Formula; Method; Remark; Volumetric mass density [g cm⁻³]
Sb-S-Ag-Ge glass (40 at.% S, 8 at.% Ag and 7 at.% Ge, balance Sb); ML-r2SCAN+rVV10; a learned potential made the glass; 4.94
S-Ga glass (28 at.% Ga, balance S); ML-r2SCAN+rVV10; a learned potential made the glass; 2.83
sodium hafnium oxide glass (Hf/(Na+Hf) = 0.46); ML-r2SCAN+rVV10; a learned potential made the glass; 6.28
amorphous Ge53Si10Te22Se15; ML-r2SCAN+rVV10; a learned potential made the glass; 4.95
IGZO glass (Zn:Ga:In = 54:38:8); ML-r2SCAN+rVV10; a learned potential made the glass; 5.50
amorphous Hf53Zr47 oxynitride with 50% N; ML-r2SCAN+rVV10; a learned potential made the glass; 7.97
titanium germanium oxide glass (Ti0.62Ge0.38O2); ML-r2SCAN+rVV10; a learned potential made the glass; 3.92
aluminum bismuth oxide glass (Al0.69Bi0.31O1.5); ML-r2SCAN+rVV10; a learned potential made the glass; 5.43
silicon magnesium lanthanum oxide glass (Mg/(Si+Mg+La) = 0.24, La/(Si+Mg+La) = 0.08); ML-r2SCAN+rVV10; a learned potential made the glass; 2.89
tungsten bismuth gallium oxide glass (Bi/(W+Bi+Ga) = 0.34, Ga/(W+Bi+Ga) = 0.24); ML-r2SCAN+rVV10; a learned potential made the glass; 6.54
tellurium bismuth tantalum oxide glass (Bi/(Te+Bi+Ta) = 0.44, Ta/(Te+Bi+Ta) = 0.1); ML-r2SCAN+rVV10; a learned potential made the glass; 7.12
amorphous Ta93Cu7 oxide; ML-r2SCAN+rVV10; a learned potential made the glass; 7.47
Se-Ge-S-Te glass (38 at.% Ge, 9 at.% S and 8 at.% Te, balance Se); ML-r2SCAN+rVV10; a learned potential made the glass; 4.36
As-Ge-Se-Sb glass (37 at.% Ge, 10 at.% Se and 3 at.% Sb, balance As); ML-r2SCAN+rVV10; a learned potential made the glass; 5.03
hafnium aluminum titanium oxide glass (Hf0.79Al0.12Ti0.09O1.94); ML-r2SCAN+rVV10; a learned potential made the glass; 8.49
bismuth niobium gallium aluminum oxide glass (Nb/(Bi+Nb+Ga+Al) = 0.25, Ga/(Bi+Nb+Ga+Al) = 0.15, Al/(Bi+Nb+Ga+Al) = 0.04); ML-r2SCAN+rVV10; a learned potential made the glass; 6.96